{"formula": "Fe–Ga–P metallic glass (84 at.% Fe, 4 at.% Ga and 12 at.% P)", "xc": "ML-r2SCAN meta-GGA", "remark": "a learned potential made the glass; the modulus is about 15% above a fully relaxed glass's", "Young's modulus [GPa]": 142}
{"formula": "a-WHfTiOx (W:Hf:Ti = 59:34:7)", "xc": "ML-r²SCAN+rVV10", "remark": "a learned potential made the glass", "Young's modulus [GPa]": 53}
{"formula": "a-SnZrZnInOx (Sn:Zr:Zn:In = 61:20:14:5)", "xc": "ML-r²SCAN+rVV10", "remark": "a learned potential made the glass", "Young's modulus [GPa]": 125}
{"formula": "Co–Y–Mo metallic glass (84 at.% Co, 10 at.% Y and 6 at.% Mo)", "xc": "ML-r2SCAN meta-GGA", "remark": "a learned potential made the glass; the modulus is about 15% above a fully relaxed glass's", "Young's modulus [GPa]": 126}
{"formula": "amorphous Sn46As7Se47", "xc": "ML-r²SCAN+rVV10", "remark": "a learned potential made the glass", "Young's modulus [GPa]": 27.3}
{"formula": "amorphous bismuth magnesium oxide (Mg/(Bi+Mg) = 0.08)", "xc": "ML-r²SCAN+rVV10", "remark": "a learned potential made the glass", "Young's modulus [GPa]": 41.9}
{"formula": "amorphous Mg91Ta9 oxide", "xc": "ML-r²SCAN+rVV10", "remark": "a learned potential made the glass", "Young's modulus [GPa]": 127}
{"formula": "Fe–Mo–Ge–B metallic glass (81 at.% Fe, 9 at.% Mo, 5 at.% Ge and 5 at.% B)", "xc": "ML-r2SCAN meta-GGA", "remark": "a learned potential made the glass; the modulus is about 15% above a fully relaxed glass's", "Young's modulus [GPa]": 145}
{"formula": "a-AlBaTiOx (Al:Ba:Ti = 68:17:15)", "xc": "ML-r²SCAN+rVV10", "remark": "a learned potential made the glass", "Young's modulus [GPa]": 99}
{"formula": "amorphous indium titanium lanthanum oxide (Ti/(In+Ti+La) = 0.14, La/(In+Ti+La) = 0.05)", "xc": "ML-r²SCAN+rVV10", "remark": "a learned potential made the glass", "Young's modulus [GPa]": 106}
{"formula": "a-TeGeNbBiOx (Te:Ge:Nb:Bi = 52:22:22:4)", "xc": "ML-r²SCAN+rVV10", "remark": "a learned potential made the glass", "Young's modulus [GPa]": 55}
{"formula": "a-Si0.439B0.561:H (18 at.% H, 1.849 g/cm3)", "xc": "ML-r²SCAN+rVV10", "remark": "a learned potential made the glass", "Young's modulus [GPa]": 89}
{"formula": "a-InTiAlOx (In:Ti:Al = 61:21:18)", "xc": "ML-r²SCAN+rVV10", "remark": "a learned potential made the glass", "Young's modulus [GPa]": 115}
{"formula": "amorphous Zr28S49Se8As15", "xc": "ML-r²SCAN+rVV10", "remark": "a learned potential made the glass", "Young's modulus [GPa]": 47.1}
{"formula": "amorphous calcium magnesium oxide (Ca0.8Mg0.2O)", "xc": "ML-r²SCAN+rVV10", "remark": "a learned potential made the glass", "Young's modulus [GPa]": 75}
{"formula": "a-Hf-La-Si-Zr-O-N (cation ratio Hf:La:Si:Zr = 54:22:18:6, N/(N+O) = 0.5)", "xc": "ML-r²SCAN+rVV10", "remark": "a learned potential made the glass", "Young's modulus [GPa]": 129}
{"formula": "a-TeZrBaOx (Te:Zr:Ba = 49:39:12)", "xc": "ML-r²SCAN+rVV10", "remark": "a learned potential made the glass", "Young's modulus [GPa]": 56}
{"formula": "a-SnCaPOx (Sn:Ca:P = 57:34:9)", "xc": "ML-r²SCAN+rVV10", "remark": "a learned potential made the glass", "Young's modulus [GPa]": 93}
{"formula": "amorphous silicon yttrium titanium oxide (Y/(Si+Y+Ti) = 0.11, Ti/(Si+Y+Ti) = 0.06)", "xc": "ML-r²SCAN+rVV10", "remark": "a learned potential made the glass", "Young's modulus [GPa]": 66}
{"formula": "amorphous As40Zn17Nb43", "xc": "ML-r²SCAN+rVV10", "remark": "a learned potential made the glass", "Young's modulus [GPa]": 103}
{"formula": "Co–Zr metallic glass (91 at.% Co and 9 at.% Zr)", "xc": "ML-r2SCAN meta-GGA", "remark": "a learned potential made the glass; the modulus is about 15% above a fully relaxed glass's", "Young's modulus [GPa]": 151}
{"formula": "amorphous lanthanum boron oxide (La0.86B0.14O1.5)", "xc": "ML-r²SCAN+rVV10", "remark": "a learned potential made the glass", "Young's modulus [GPa]": 76}
{"formula": "Fe–Al–B metallic glass (84 at.% Fe, 7 at.% Al and 9 at.% B)", "xc": "ML-r2SCAN meta-GGA", "remark": "a learned potential made the glass; the modulus is about 15% above a fully relaxed glass's", "Young's modulus [GPa]": 149}
{"formula": "amorphous Ga50Zn33Sn17 oxide", "xc": "ML-r²SCAN+rVV10", "remark": "a learned potential made the glass", "Young's modulus [GPa]": 111}